Surrogate-model predictions for materials that may not exist.

- TaPd2Ge2 in Cmmm: ML-r²SCAN absorption of a small sphere in water (400 to 700 nm) 13.5 μm²/μm³
- CaAgGe in P-6m2: ML-r²SCAN absorption of a small sphere in water (400 to 700 nm) 13.4 μm²/μm³